Calculated results with some random noise added

monoclinic HfO2, substitutional tin on the hafnium sublattice next to a fluorine interstitial by approximate HSE06 (remark: Sn_Hf–F_i can rearrange into a lower defect) → ε(-1/-3) − E_V 4.74 eV